Estimated by a model fitted to DFT

When diffusion of Ir-site In via Ir vacancies in Ir is calculated with ML-predicted r²SCAN, the migration barrier is 2.69 eV.

We ran ML-predicted r²SCAN on In migration by the interstitial mechanism in ZnTe (F-43m) (zinc-blende, charge +3) and found that its migration barrier is 1.24 eV.

We ran ML-predicted HSE on the Ga–Ni complex (Ga_La–Ni_La) in hexagonal La2O3 (P-3m1, No. 164) and found that its pairing energy (Ga_La^0 + Ni_La^- → (Ga_La–Ni_La)^-, energy cost of separating the pair) is 0.29 eV.

We ran surrogate HSE on As on O's site next to Zr on Al's site in α-Al2O3 (R-3c) (remark: shallow levels aren't counted) and found that its E(2+/3+) - E_VBM is 1.34 eV.

When Cu on W's site next to Sc on W's site in 2H-WSe2 (P63/mmc) is calculated with surrogate HSE, the pairing energy (Cu_W^- + Sc_W^- → (Cu_W–Sc_W)^2-, energy cost of separating the pair) is 0.31 eV.

We ran ML-HSE on the Al–Hf complex (Al_Ga–Hf_Ga) in GaAs and found that its pairing energy (neutral defects, energy cost of separating the pair) is -0.01 eV.

When Y migration by the vacancy mechanism in CaF2 (Fm-3m) (fluorite-type, on Ca's site, paired with a vacancy of Ca, charge -1) is calculated with surrogate HSE, the migration barrier is 2.71 eV.

We ran ML-estimated HSE on the Sc–vacancy complex (Sc_Si–V_Si) in β-Si3N4 (P63/m, No. 176) (remark: shallow levels aren't counted) and found that its E(4−/3−) - E_VBM is 3.47 eV.

When migration of the S interstitial in rutile GeO2 (P42/mnm, No. 136) (q=0) is calculated with estimated r²SCAN, the migration barrier is 0.8 eV.

We ran ML-HSE on the Nb–Se complex (Nb_Si–Se_C) in 4H-SiC and found that its pairing energy (neutral defects, energy cost of separating the pair) is 1.75 eV.

When migration of the Ru interstitial in monoclinic ZrO2 (P21/c, No. 14) (q=+2) is calculated with ML-r²SCAN, the migration barrier is 3.43 eV.

We ran estimated HSE on the C–Y complex (C_N–Y_Ga) in GaN (remark: shallow levels aren't counted) and found that its E(0/3+) - E_VBM is 0.31 eV.

We ran ML-HSE on Ta migration by the interstitial mechanism in GaP (F-43m) (zinc-blende, charge +2) and found that its migration barrier is 1.73 eV.

When the Be–N complex (Be_Ga–N_i) in β-Ga2O3 is calculated with estimated HSE (remark: shallow levels aren't counted), the E(2−/−) - E_VBM is 3.53 eV.

We ran estimated HSE on N on O's site next to Sn on Hf's site in monoclinic HfO2 (P21/c) and found that its pairing energy (N_O^4+ + Sn_Hf^0 → (N_O–Sn_Hf)^4+, energy cost of separating the pair) is 0.36 eV.

We ran ML-HSE on the In–Y complex (In_Al–Y_Al) in AlN and found that its pairing energy (In_Al^0 + Y_Al^0 → (In_Al–Y_Al)^0, energy cost of separating the pair) is -0.09 eV.

When As on O's site next to interstitial Cr in bixbyite In2O3 (Ia-3) is calculated with ML-predicted HSE, the pairing energy (Fermi level at the host's own trapped hole's level, energy cost of separating the pair) is -3.01 eV.

When the Cl–H complex (Cl_O–H_i) in rutile (TiO2) is calculated with ML-estimated HSE, the pairing energy (neutral defects, energy cost of separating the pair) is -0.06 eV.

When the N–O complex (N_i–O_i) in zinc blende BAs is calculated with estimated HSE, the pairing energy (N_i^- + O_i^0 → (N_i–O_i)^-, energy cost of separating the pair) is 0.87 eV.

When the C–Mn complex (C_i–Mn_i) in diamond (C) is calculated with estimated HSE (remark: shallow levels aren't counted), the E_CBM - E(−/0) is 1.09 eV.

When the Cu–H complex (Cu_i–H_i) in Si is calculated with surrogate HSE (remark: shallow levels aren't counted), the E(0/2+) - E_VBM is 0.04 eV.

When the P–Li complex (P_O–Li_i) in ZnO is calculated with surrogate HSE (remark: shallow levels aren't counted), the E(+/2+) - E_VBM is 0.66 eV.

We ran estimated HSE on the As–vacancy complex (As_O–V_O) in ZnGaInO4 (P2/m, No. 10) (chemically ordered alloy) and found that its pairing energy (As_O^- + V_O^2+ → (As_O–V_O)^+, energy cost of separating the pair) is 1.52 eV.

We ran ML-predicted HSE on Sc on Zr's site next to Zn on Hf's site in HfZrO4 (Pc) (an ordered alloy) (remark: shallow levels aren't counted) and found that its E(−/0) - E_VBM is 0.99 eV.